ML-r²SCAN+rVV10 predicts that La6Ag2AsS3 (C2) has a universal elastic anisotropy (A$_U$) of 1.04. ML-r2SCAN gives BaY$_7$V$_4$Zn$_{12}$Ge$_{16}$ (P$\bar{4}$m2, No. 115) a universal elastic anisotropy (A$_U$) of 0.131. ML-r2SCAN predicts that Zr4Ir3P (P-3m1) has a universal elastic anisotropy (A$_U$) of 1.16. ML-r2SCAN gives HfNb$_6$Mo$_2$ (C2/m, No. 12) a universal elastic anisotropy (A$_U$) of 1.48. ML-r2SCAN gives Sm$_{16}$Bi$_{16}$Rh$_{15}$O$_{15}$ (Cmcm, No. 63) a universal elastic anisotropy (A$_U$) of 0.34. ML-r2SCAN gives RbSr$_3$IrO$_6$ (Pnnm, No. 58) a universal elastic anisotropy (A$_U$) of 0.271. ML-r2SCAN predicts that Sc$_4$Co$_5$Cu (P4/mmm, No. 123) has a universal elastic anisotropy (A$_U$) of 0.122. ML-r2SCAN gives VNiRuCu (Pmmm) a universal elastic anisotropy (A$_U$) of 0.98. ML-r2SCAN gives LaNi$_7$Ge$_9$B (P4/nmm, No. 129) a universal elastic anisotropy (A$_U$) of 0.244. ML-r²SCAN+U gives SnAgV5Zr7O28 (Pbcn) a universal elastic anisotropy (A$_U$) of 0.61. ML-r2SCAN gives AgSrAsO$_4$ (I$\bar{4}$, No. 82) a universal elastic anisotropy (A$_U$) of 1.13. ML-r²SCAN+rVV10 gives Mg2Al2Se5 (P-3m1) a universal elastic anisotropy (A$_U$) of 1.18. ML-r2SCAN predicts that ordered Ba$_{0.5}$Sr$_{0.5}$Mg$_2$AlO$_4$ (P$\bar{3}$, No. 147) has a universal elastic anisotropy (A$_U$) of 0.167. ML-r2SCAN predicts that Mn$_7$In$_7$Fe$_3$Co$_{17}$N$_9$ (Amm2, No. 38) has a universal elastic anisotropy (A$_U$) of 0.099. ML-r2SCAN predicts that Sr$_2$Zn$_{17}$ (R$\bar{3}$m, No. 166) has a universal elastic anisotropy (A$_U$) of 0.075. ML-r2SCAN gives Ti$_2$Co$_2$Sn (Cmmm, No. 65) a universal elastic anisotropy (A$_U$) of 0.41.